Estimated by a model fitted to DFT

- baddeleyite-type hafnium(IV) oxide, complex of indium substituting for hafnium and an oxygen interstitial: ML-estimated hybrid DFT (HSE06) pairing energy (isolated defects minus complex) for Fermi level at the conduction band minimum -0.25 eV
- c-elemental silicon, complex of a substitutional aluminum atom and a sodium interstitial: ML-predicted hybrid DFT (HSE06) pairing energy (isolated defects minus complex) for neutral pair from neutral constituents 1.71 eV